compound & symmetry & system & method & remark & result \\
\hline
Mg₃O₅Zr & No. 2 & point defect Li_O & ML-r2SCAN with HSE06 band edges & further charges may be stable & transition level above valence band (0/-1) 4.97 eV \\
Ir₄Ni₂O₁₅Tl₄ & No. 148 & - & ML-r2SCAN & - & bulk modulus 135 GPa \\